Machine-learning estimates for materials that may not exist (not simulated directly):

Q: What does ML-r²SCAN give for cubic AuZn7 [Fm-3m, #225]?
A: The bulk modulus is 99 GPa.

Task: estimate the ML-r2SCAN with HSE06 band edges result for Ge_B in orthorhombic KCa4(BO3)3 [Ama2, #40] (growth conditions most conducive to defect formation) (remark: further charges may be stable).
Answer: formation energy (EF = Eg/2) 1.68 eV

Task: estimate the ML-HSE06 + SOC result for the In0.6875Al0.25Ga0.0625P/Al0.375Ga0.625As0.75P0.25 heterojunction, pseudomorphic on GaAs(001) (remark: this method failed a lab check).
Answer: valence band lineup (first layer measured from the second layer) -0.26 eV

Task: estimate the ML-HSE result for orthorhombic perovskite LaCrO3.
Answer: formation enthalpy -3.07 eV/atom

Task: estimate the ML-r2SCAN+U result for monoclinic Fe3PdPt2O9 [C2/m, #12].
Answer: shear modulus G 64 GPa

Q: What does ML-r2SCAN+rVV10 give for an isolated Mn impurity in hexagonal C [P6_3/mmc, #194]?
A: The heat of solution ΔH_sol from the pure element is 5.04 eV.

Q: What does ML-r²SCAN give for rhombohedral Ga9Si5 [R32, #155]?
A: The bulk modulus is 72 GPa.

Task: estimate the ML-r²SCAN result for trigonal Ba2Zn2InBiRh2 [P31m, #157].
Answer: formation enthalpy -0.49 eV/atom

Q: What does ML-HSE give for BaNdFe2O5 [Pmma]?
A: The electronic dielectric constant is 4.95.

Q: What does ML-r²SCAN give for the (100) surface of Be3(AsO4)2 [P-1] (from the bulk band edges)?
A: The IP is 8.70 eV.

Q: What does an ML model of a learned potential give for amorphous GaGeSeS (atomic ratio Ga:Ge:Se:S = 5:40:33:22)?
A: The specific mass is 4.18 g/cc.

Q: What does ML-r2SCAN+rVV10 give for tetragonal Ti2BC2 [I4/mmm, #139]?
A: The formation enthalpy is -0.83 eV/atom.